Surrogate-model predictions

formula, method, remark, result
Cmc21 Sr2Nb2O7(010) on Fd-3m Si(110), ML-estimated r²SCAN+rVV10, -, work of interfacial separation 1.2 J/m2
Imm2 Cu2GeTe3(010) on Cmcm BaPdS2(110), ML-estimated r²SCAN+rVV10, this method failed a lab check: work of separation, work of interfacial separation 0.6 J/m2
ZnGeAs2(101) (I-42d) with a NbB2(0001) (P6/mmm) overlayer, ML-estimated r²SCAN+rVV10, this method failed a lab check: work of separation, work of interfacial separation 2.8 J/m2
Ge(100) (Fd-3m) with a NdCd(100) (Pm-3m) overlayer, ML-estimated r²SCAN+rVV10, this method failed a lab check: work of separation, work of interfacial separation 3.2 J/m2
Er(10-11) (P63/mmc) with a TmIn3(110) (Pm-3m) overlayer, ML-estimated r²SCAN+rVV10, -, work of interfacial separation 2.5 J/m2
PtP2(100) (Pa-3) with a SrO(100) (Fm-3m) overlayer, ML-estimated r²SCAN+rVV10, -, work of interfacial separation 0.6 J/m2
ZrS2(0001) (P-3m1) with a TaS3(10-1) (P21/m) overlayer, ML-estimated r²SCAN+rVV10, this method failed a lab check: work of separation, work of interfacial separation 0.2 J/m2
HgPo(100) (Fm-3m) with a WTe2(001) (Pmn21) overlayer, ML-estimated r²SCAN+rVV10, -, work of interfacial separation 0.3 J/m2
Fm-3m Pb(100) on P4/mmm TaRu(110), ML-estimated r²SCAN+rVV10, -, work of interfacial separation 2.4 J/m2
KNdS2(10-11) (R-3m) with a Rh(111) (Fm-3m) overlayer, ML-estimated r²SCAN+rVV10, this method failed a lab check: work of separation, work of interfacial separation 1.4 J/m2
SnO2(100) (P42/mnm) with a TaSi2(10-10) (P6422) overlayer, ML-estimated r²SCAN+rVV10, this method failed a lab check: work of separation, work of interfacial separation 3 J/m2
Fm-3m YSe(100) on Fm-3m LaN(100), ML-estimated r²SCAN+rVV10, this method failed a lab check: work of separation, work of interfacial separation 0.9 J/m2
P63/mmc Al5C3N(0001) on R-3m RbHoSe2(0001), ML-estimated r²SCAN+rVV10, -, work of interfacial separation 0.2 J/m2
Cr2AlC(0001) (P63/mmc) with an YP(100) (Fm-3m) overlayer, ML-estimated r²SCAN+rVV10, -, work of interfacial separation 2.9 J/m2
Ni5Ge3(110) (C2) with a Hf(0001) (P63/mmc) overlayer, ML-estimated r²SCAN+rVV10, -, work of interfacial separation 4.2 J/m2
C2/m Nb6C5(11-1) on P4/mcc NbTe4(100), ML-estimated r²SCAN+rVV10, -, work of interfacial separation 2 J/m2
Re(0001) in contact with TiN(001) (rock salt type), ML-estimated r²SCAN+rVV10, "this method has passed no lab check, and failed one on pairs that react", work of separation (WoS) 2.4 J/m2
SrSn2As2(0001) (R-3m) with a ZrSi2(021) (Cmcm) overlayer, ML-estimated r²SCAN+rVV10, -, work of interfacial separation 0.9 J/m2
Re(0001) in contact with Al-ended Ta2AlC(0001) (211 MAX type), ML-estimated r²SCAN+rVV10, "this method has passed no lab check, and failed one on pairs that react", work of separation (WoS) 4.3 J/m2
Ta2B(001) (I4/mcm) with a CrO2(100) (P42/mnm) overlayer, ML-estimated r²SCAN+rVV10, -, work of interfacial separation 3.8 J/m2
SrO(100) (Fm-3m) with a BaTiF6(10-10) (R-3m) overlayer, ML-estimated r²SCAN+rVV10, -, work of interfacial separation 0.4 J/m2
TiO2(110) (P42/mnm) with a Ti2AlN(10-10) (P63/mmc) overlayer, ML-estimated r²SCAN+rVV10, this method failed a lab check: work of separation, work of interfacial separation 1.8 J/m2
FePd(001) (P4/mmm) with a V3Sn(110) (Pm-3n) overlayer, ML-estimated r²SCAN+rVV10, -, work of interfacial separation 6.2 J/m2
Fd-3m Si(110) on P21/m Bi2In4S9(100), ML-estimated r²SCAN+rVV10, -, work of interfacial separation 1 J/m2
Sr4As2O(001) (I4/mmm) with a VNi3(001) (I4/mmm) overlayer, ML-estimated r²SCAN+rVV10, this method failed a lab check: work of separation, work of interfacial separation 1.5 J/m2
ZnSe(110) (F-43m) with an YSe(100) (Fm-3m) overlayer, ML-estimated r²SCAN+rVV10, this method failed a lab check: work of separation, work of interfacial separation 0.6 J/m2
P4/nmm ThOS(001) on P4/nmm PrOCl(001), ML-estimated r²SCAN+rVV10, -, work of interfacial separation 1 J/m2
WB(001) (I41/amd) with a TiSi2(111) (Fddd) overlayer, ML-estimated r²SCAN+rVV10, -, work of interfacial separation 3.2 J/m2
VN(100) (Fm-3m) with an YPt3(100) (Pm-3m) overlayer, ML-estimated r²SCAN+rVV10, -, work of interfacial separation 2.6 J/m2
BaSnO3(100) (Pm-3m) with a PdSb2(100) (Pa-3) overlayer, ML-estimated r²SCAN+rVV10, this method failed a lab check: work of separation, work of interfacial separation 0.9 J/m2
FeBO3(10-11) (R-3c) with a RbCl(110) (Fm-3m) overlayer, ML-estimated r²SCAN+rVV10, -, work of interfacial separation 0.5 J/m2
HfB12(111) (Fm-3m) with a ThIr5(0001) (P6/mmm) overlayer, ML-estimated r²SCAN+rVV10, -, work of interfacial separation 6.4 J/m2